README: all listed values are machine-learned estimates of what the stated method would give and should not be cited as calculations or measurements. Some random noise has been added.

With exchange and correlation described by ML-HSE06, the pair binding energy for Zn occupying one Ge site as a nearest neighbour of a single Ge vacancy in rutile GeO2 (remark: all defects neutral) is -0.3 eV.
For the Mo(110)/Mo-ended cubic perovskite-type SrMoO3(001) junction incorporating 1.00 ML of F (remark: not checked against measurements), the separation energy per unit area (after relaxation, impurity kept on the side that minimizes the energy) at the ML-r2SCAN level of theory is about 1.0 J/m2.
System: a film of Os(0001) on rhenium diboride-type ReB2(11-20) with 1.1e15 B atoms per square centimetre at the interface (remark: this method has passed no lab check, and failed one on pairs that react); functional: ML-r2SCAN+rVV10; work of separation after relaxation: about 5.2 J/m2.
In this work, the relaxed work of adhesion for the interface between TiN(001) and M′-fergusonite-type YTaO4(010) containing Cr at 0.39 monolayer coverage (remark: this method failed a lab check: a work of adhesion's change between two substrates) at the ML-r2SCAN+rVV10 level is 1.6 J/m².
The defect-pair binding energy that ML-HSE06 assigns to the S_O substitutional defect paired with the Sr_Al substitutional defect at nearest-neighbour distance in α-Al2O3 (remark: all defects neutral) is 0.4 eV.
We consider the Ni(111)/Hf-ended orthorhombic perovskite-type SrHfO3(010) boundary decorated with Si at a coverage of 1/3 ML (remark: this method failed a lab check: a work of adhesion's change between two substrates), for which the ML-r2SCAN+rVV10 relaxed work of separation is 1.4 J/m².
System: one Sb atom in place of a host Si atom located at the Si(001)/amorphous Sn0.6Zn0.4O1.6 boundary (remark: an idealized interface; a learned potential made the glass); functional: ML-r2SCAN; best-site segregation energy (interface minus semiconductor interior): -0.9 eV.
The binding energy (separated minus paired, all defects neutral) for Be at a site normally held by Zn in the first coordination shell of Co at an interstitial site in ZnS (F-43m), according to ML-HSE06, is 1.0 eV.
Going by ML-HSE06, the pair binding energy for ZnO (P63mc) containing Bi at a site normally held by Zn and Br occupying one O site as nearest neighbours (remark: all defects neutral) should be -0.80 eV.
Modelling the Ni3Ge/Si(111) heterointerface hosting the N_i defect (remark: an idealized interface) with ML-r2SCAN, one finds that the interfacial segregation energy (energy at the preferred interface site, taking the semiconductor interior as zero) is -2.2 eV.
Here the binding energy (energy released when two neutral defects form a neutral pair) for Pd at an interstitial site next to the Ni_Si substitutional defect in HfSiO4 is given by ML-HSE06 as about 6.2 eV.
The ML-r2SCAN+rVV10 functional places the separation energy per unit area (after relaxation, impurity kept on the side that minimizes the energy) for SrF2(111) (fluorite structure) covered first with 1.4e15 Ti atoms per square centimetre and then with Ta(110) (remark: this method failed a lab check: a work of adhesion's change between two substrates) at 0.9 J/m2.
Next is one Mn atom in an interstitial position at the buried interface of LaZn-covered Si(001) (remark: an idealized interface), where ML-r2SCAN puts the segregation energy at -1.53 eV.
Here the pair binding energy (energy of the isolated neutral defects minus that of the neutral pair) for the nearest-neighbour configuration of an adsorbed Ru atom and Na at a site normally held by Mo in monolayer MoS2 is given by ML-HSE06 as about 2.69 eV.
Next is the 1NN complex of an extra W atom between lattice sites with one Y atom in place of a host Si atom in SiGe, ordered as zinc blende (the real alloy is random) (remark: all defects neutral), where ML-HSE06 puts the defect-pair binding energy at 1.88 eV.
With exchange and correlation described by ML-r2SCAN, the segregation energy (minimum dopant energy over interface sites minus its energy within the semiconductor) for Be on a host lattice site located at the Ge(001)/CaSi boundary (remark: an idealized interface) is about -1.4 eV.
The interface segregation energy (lowest-energy interface site minus semiconductor bulk site) obtained with ML-r2SCAN for TiAl2 on Si(001) with substitutional In at the interface (remark: an idealized interface) is -1.2 eV.
